These calculated values have been blurred a little, so none is exact

According to approximate HSE06, a vacant silicon site in orthorhombic Si2N2O (remark: the host may rearrange around v_Si(-2); v_Si can rearrange into a lower defect) has a transition level above valence band (0/-2) of 2.43 eV. According to approximate HSE06, substitutional Mg on the Al sublattice paired with Si on the Al site in θ-Al2O3 has a ε(+1/0) referenced to the valence band edge of 0.13 eV. According to approximate HSE06, a complex of zirconium at a scandium site and a vacancy on the scandium site in bixbyite Sc2O3 (remark: at or just beyond a band edge in HSE06) has a transition level above valence band (-2/-4) of 5.69 eV. According to approximate HSE06, the nearest-neighbour pair of Sn occupying one Hf site and the Sn_Hf substitutional defect in monoclinic HfO2 (remark: some electrons of Sn_Hf–Sn_Hf(-4) may be the host's own; the host may rearrange around Sn_Hf–Sn_Hf(-4)) has a transition level for -2/-4 relative to the VBM of 5.11 eV. According to approximate HSE06, a complex of substitutional O on the N site and the N vacancy at nearest-neighbour separation in wurtzite GaN has a transition level above valence band (+4/+2) of 0.06 eV. At the approximate HSE06 level, a complex of Mg on the Si site and interstitial O in 4H-SiC shows a E(0/-1) − E_VBM of 0.49 eV.